Hf3AlN(001) on top of sodium(110), fit 2 / ML-r2SCAN+rVV10 (remark: this method failed a lab check) / work of separation 1.16 J m⁻²
hexagonal cadmium sulfide (11-20) on top of arsenic triselenide (010) / ML-r2SCAN+rVV10 (remark: this method failed a lab check) / work of separation 0.31 J m⁻²
Pm-3m Ni3Si(111) on I41md TaP(001), fit 4 / ML-r2SCAN+rVV10 (remark: this method failed a lab check) / work of separation 4.92 J m⁻²
Ca3Ti2O7(110) on top of niobium pentoxide (100), fit 2 / ML-r2SCAN+rVV10 (remark: this method failed a lab check) / work of separation 1.51 J m⁻²
vanadium aluminum carbide (0001) on top of 4H silicon carbide (11-20) / ML-r2SCAN+rVV10 (remark: this method failed a lab check) / work of separation 4.70 J m⁻²
R-3 MgPSe3(0001) on P63mc ZnO(0001)A / ML-r2SCAN+rVV10 (remark: this method failed a lab check) / work of separation 0.86 J m⁻²
molybdenum phosphide (10-11) on top of CaMg2As2(0001), fit 3 / ML-r2SCAN+rVV10 (remark: this method failed a lab check) / work of separation 1.64 J m⁻²
I4/mmm TiAl3(101) on Immm CsO(011) / ML-r2SCAN+rVV10 (remark: this method failed a lab check) / work of separation 0.41 J m⁻²
Pnnm FeSe2(101) on P63/mmc AlTi4N3(0001), fit 2 / ML-r2SCAN+rVV10 (remark: this method failed a lab check) / work of separation 3.58 J m⁻²
NiSi3P4(102) on top of platinum(II) sulfide (101) / ML-r2SCAN+rVV10 (remark: this method failed a lab check) / work of separation 1.51 J m⁻²
Pm-3m HfRu(111) on F-43m InSb(111)A / ML-r2SCAN+rVV10 (remark: this method failed a lab check) / work of separation 3.08 J m⁻²
iridium(100) on top of BaNb4O6(001) / ML-r2SCAN+rVV10 (remark: this method failed a lab check) / work of separation 2.59 J m⁻²
Im-3m Fe(110) on Fm-3m Rb2SnCl6(110) / ML-r2SCAN+rVV10 (remark: this method failed a lab check) / work of separation 1.13 J m⁻²
ditantalum silicide (211) on top of CaNb2O4(100) / ML-r2SCAN+rVV10 (remark: this method failed a lab check) / work of separation 1.79 J m⁻²
lead fluoride (110) on top of boron subarsenide (10-11) / ML-r2SCAN+rVV10 (remark: this method failed a lab check) / work of separation 1.46 J m⁻²
I-42d CuAlSe2(110) on F-43m InP(110) / ML-r2SCAN+rVV10 (remark: this method failed a lab check) / work of separation 1.11 J m⁻²
ruthenium dioxide (110) on top of Sr2ZnN2(001), fit 2 / ML-r2SCAN+rVV10 (remark: this method failed a lab check) / work of separation 1.47 J m⁻²
Fd-3m HfW2(110) on R-3 Ba2BiSbO6(10-14) / ML-r2SCAN+rVV10 (remark: this method failed a lab check) / work of separation 3.81 J m⁻²
Ca3VN3(001) on top of rubidium hydride (110) / ML-r2SCAN+rVV10 (remark: this method failed a lab check) / work of separation 0.72 J m⁻²
hafnium disulfide (0001) on top of Cr3C(010) / ML-r2SCAN+rVV10 (remark: this method failed a lab check) / work of separation 2.45 J m⁻²
sodium selenide (110) on top of zinc hexafluorostannate (01-12) / ML-r2SCAN+rVV10 (remark: this method failed a lab check) / work of separation 0.72 J m⁻²
YGe3(010) on top of beryllium silicon nitride (100), fit 3 / ML-r2SCAN+rVV10 (remark: this method failed a lab check) / work of separation 2.48 J m⁻²
Pnma NiSi(011) on P-6m2 InSe(0001) / ML-r2SCAN+rVV10 (remark: this method failed a lab check) / work of separation 0.47 J m⁻²
Nb3Si2(100) on top of zinc oxide (10-10) / ML-r2SCAN+rVV10 (remark: this method failed a lab check) / work of separation 2.43 J m⁻²
P42/mnm ZnF2(100) on F-43m ZnS(110) / ML-r2SCAN+rVV10 (remark: this method failed a lab check) / work of separation 0.71 J m⁻²
orthorhombic barium titanate (010) on top of lithium hydroxide (001) / ML-r2SCAN+rVV10 (remark: this method failed a lab check) / work of separation 0.48 J m⁻²
sodium bromide (100) on top of lithium niobite (0001) / ML-r2SCAN+rVV10 (remark: this method failed a lab check) / work of separation 0.51 J m⁻²
KNdS2(0001) on top of calcium tungstate (112) / ML-r2SCAN+rVV10 (remark: this method failed a lab check) / work of separation 0.22 J m⁻²
zinc selenide (100) on top of zinc telluride (110), fit 2 / ML-r2SCAN+rVV10 (remark: this method failed a lab check) / work of separation 0.50 J m⁻²
niobium tetratelluride (110) on top of hexagonal boron nitride (0001) / ML-r2SCAN+rVV10 (remark: this method failed a lab check) / work of separation 0.29 J m⁻²
P4/mmm NbIr(110) on P42/ncm AuI(001) / ML-r2SCAN+rVV10 (remark: this method failed a lab check) / work of separation 1.46 J m⁻²
CaO2H2(0001) on top of antimony telluride (0001) / ML-r2SCAN+rVV10 (remark: this method failed a lab check) / work of separation 0.22 J m⁻²